Estimates for ideal, clean interfaces

| Formula | Method | Remark | Work of separation [J/m²] |
|---|---|---|---|
| NbC(100) (Fm-3m)/Ar(110) (Fm-3m) | ML-r2SCAN+rVV10 | this method failed a lab check: work of separation | 0.23 |